Task: estimate the ML-r²SCAN result for the a-SiO₂/a-HfO₂ interface with Ta–Tl oxide interlayer (cation ratio 50:50, total cation dose 10.9×10¹⁴ cm⁻²) (remark: a learned potential made the glass; this method failed a lab check; the HfO2 is largely crystalline).
Answer: ΔVT -0.67 V

Q: What does ML-r²SCAN give for amorphous SiO₂/HfO₂ with a mixed-oxide dipole layer (75% Ga, 25% La) (remark: a learned potential made the glass; this method failed a lab check; the HfO2 is largely crystalline)?
A: The ΔVT is -0.15 V.